At the ML-HSE06 level, the gallium self-interstitial in barium gallium tin hydride (BaGaSnH) (P3m1, #156) (remark: further charges may be stable) shows a transition level above valence band (+1/0) of 0.79 eV.
According to ML-r²SCAN with HSE06 band edges, Ag on Be's site in BeTe (P63mc) (remark: further charges may be stable) has a transition level above valence band (+1/0) of 0.01 eV.
According to ML-HSE06, a chromium-on-magnesium substitution in MgMoTeO6 (P21212, #18) (remark: further charges may be stable) has a transition level above valence band (+1/0) of 3.57 eV.
At the ML-DD-RSH-CAM level, a europium-on-zinc substitution in zinc fluoride (ZnF2) (Pnma, #62) (remark: further charges may be stable) shows a transition level above valence band (+1/0) of 6.22 eV.
At the ML-HSE06 level, a nitrogen-on-oxygen substitution in magnesium vanadium oxide (Mg3V2O8) (R-3m, #166) (remark: further charges may be stable) shows a transition level above valence band (+1/0) of 1.72 eV.
At the ML-HSE06 level, Sr on Ag's site in AgCuCdSiSe4 (I-4) (remark: further charges may be stable) shows a transition level above valence band (+1/0) of 1.37 eV.
According to ML-DD-RSH-CAM, a missing oxygen atom in KMgB3O6 (C2221, #20) (remark: further charges may be stable) has a transition level above valence band (+1/0) of 5.27 eV.
According to ML-r²SCAN with HSE06 band edges, Hf on W's site in Hf3WN6 (P1) (remark: further charges may be stable) has a transition level above valence band (+1/0) of 0.36 eV.
At the ML-r²SCAN with HSE06 band edges level, a tungsten-on-zirconium substitution in zirconium nitride (Zr3N4) (I-43d, #220) (remark: further charges may be stable) shows a transition level above valence band (+1/0) of 1.46 eV.
According to ML-DD-RSH-CAM, a chlorine-on-sulfur substitution in bismuth rhodium sulfide (BiRhS) (P213, #198) (remark: further charges may be stable) has a transition level above valence band (+1/0) of 0.82 eV.
At the ML-DD-RSH-CAM level, a missing phosphorus atom in Ca3ZnInTeP15 (P-4m2, #115) (remark: further charges may be stable) shows a transition level above valence band (+1/0) of 1.13 eV.
At the ML-r²SCAN with HSE06 band edges level, a chlorine-on-oxygen substitution in ordered SrHf0.75Ti0.25O3 (P63cm, #185) (remark: further charges may be stable) shows a transition level above valence band (+1/0) of 3.73 eV.
At the ML-HSE06 level, O vacancy in SrSiO3 (Pnma) (remark: further charges may be stable) shows a transition level above valence band (+1/0) of 3.65 eV.
According to ML-r²SCAN with HSE06 band edges, N vacancy in RaFeN3 (Cmcm) (remark: further charges may be stable) has a transition level above valence band (+1/0) of 0.88 eV.
According to ML-DD-RSH-CAM, a phosphorus antisite on the hafnium site in hafnium cadmium phosphide (HfCdP2) (R3m, #160) (remark: further charges may be stable) has a transition level above valence band (+1/0) of 0.53 eV.
At the ML-r²SCAN+rVV10 with HSE06 band edges level, a fluorine-on-tellurium substitution in potassium telluride (K2Te) (Fm-3m, #225) (remark: further charges may be stable) shows a transition level above valence band (+1/0) of 2.13 eV.
According to ML-r²SCAN with HSE06 band edges, a fluorine-on-oxygen substitution in barium tin oxide (BaSnO3) (I4/mcm, #140) (remark: further charges may be stable) has a transition level above valence band (+1/0) of 2.80 eV.
At the ML-HSE06 level, the hydrogen interstitial in ordered Al0.25Ga0.75N (P3m1, #156) (remark: further charges may be stable) shows a transition level above valence band (+1/0) of 2.87 eV.
At the ML-r²SCAN+rVV10 with HSE06 band edges level, the hydrogen interstitial in CuAsO4 (C2/m, #12) (remark: further charges may be stable) shows a transition level above valence band (+1/0) of 1.45 eV.
According to ML-r²SCAN with HSE06 band edges, a nitrogen-on-oxygen substitution in barium nickel oxide (BaNiO2) (Cmcm, #63) (remark: further charges may be stable) has a transition level above valence band (+1/0) of 0.59 eV.
According to ML-DD-RSH-CAM, a gallium antisite on the calcium site in calcium cadmium gallium phosphide (Ca3Cd8Ga2P18) (P41212, #92) (remark: further charges may be stable) has a transition level above valence band (+1/0) of 0.86 eV.
According to ML-r²SCAN with HSE06 band edges, the vanadium self-interstitial in holmium lutetium vanadium oxide (HoLu3V4O16) (I41/a, #88) (remark: further charges may be stable; 4f levels left out) has a transition level above valence band (+1/0) of 3.27 eV.
At the ML-HSE06 level, a fluorine-on-oxygen substitution in indium tungsten oxide (In6WO12) (R-3, #148) (remark: further charges may be stable) shows a transition level above valence band (+1/0) of 3.64 eV.
At the ML-r²SCAN with HSE06 band edges level, a selenium-on-arsenic substitution in boron subarsenide (B6As) (remark: further charges may be stable) shows a transition level above valence band (+1/0) of 2.43 eV.